Estimates for ideal, clean interfaces

Within ML-estimated r2SCAN+rVV10, tetragonal PrOCl(001)/cubic CdS(100) is found to have a work of separation per unit area of 0.58 J m-2. R-3c Zr3O(0001) on R-3 MgTiO3(01-12) was studied in ML-estimated r2SCAN+rVV10 (remark: this method failed a lab check: work of separation), where its work of separation per unit area equals 2.57 J m-2. hexagonal Pd2Si(0001)/cubic Pt(111) was studied in ML-estimated r2SCAN+rVV10, where its work of separation per unit area equals 3.69 J m-2. Within ML-estimated r2SCAN+rVV10, cubic CoCr2O4(110)/cubic CaS(100) is found to have a work of separation per unit area of 1.13 J m-2. Within ML-estimated r2SCAN+rVV10, monoclinic Ta2O5(100)/orthorhombic Ca3VN3(010) is found to have a work of separation per unit area of 1.84 J m-2. Within ML-estimated r2SCAN+rVV10, cubic TiC(100)/orthorhombic OsP2(101) (remark: this method failed a lab check: work of separation) is found to have a work of separation per unit area of 2.89 J m-2. P4/mbm Mo3B2(100) on F-43m ZnTe(110) was studied in ML-estimated r2SCAN+rVV10 (remark: this method failed a lab check: work of separation), where its work of separation per unit area equals 2.18 J m-2. Within ML-estimated r2SCAN+rVV10, orthorhombic CdUO4(010)/cubic RbCaF3(100) is found to have a work of separation per unit area of 0.59 J m-2. hexagonal Lu(10-11)/tetragonal NbAs(101) was studied in ML-estimated r2SCAN+rVV10, where its work of separation per unit area equals 3.94 J m-2. Within ML-estimated r2SCAN+rVV10, monoclinic YNbO4(010)/orthorhombic GaO2H(100) is found to have a work of separation per unit area of 0.44 J m-2. Within ML-estimated r2SCAN+rVV10, rhombohedral Sr2NI(11-20)/rhombohedral SbI3(10-11) is found to have a work of separation per unit area of 0.75 J m-2. Pm-3n Mo3Ge(111) on R-3m Ti8C5(0001) was studied in ML-estimated r2SCAN+rVV10, where its work of separation per unit area equals 4.35 J m-2. Pnma Ca2GeO4(010) on R-3c NaNO3(10-11) was studied in ML-estimated r2SCAN+rVV10, where its work of separation per unit area equals 1.05 J m-2. Within ML-estimated r2SCAN+rVV10, orthorhombic IrGe(011)/orthorhombic IrSi(011) is found to have a work of separation per unit area of 3.85 J m-2. Within ML-estimated r2SCAN+rVV10, cubic RhSi(110)/orthorhombic CaAg(001) is found to have a work of separation per unit area of 2.14 J m-2. Within ML-estimated r2SCAN+rVV10, I4/mmm ZrH2(101) on R-3m CuInO2(11-20) (remark: this method failed a lab check: work of separation) is found to have a work of separation per unit area of 1.79 J m-2.